# Surrogate-model predictions for materials that may not exist

Crystal & Method & Film–substrate separation [Å] \\
\hline
CuZn(110)/NbN(001) stack & ML-r²SCAN+rVV10 & 2.38 \\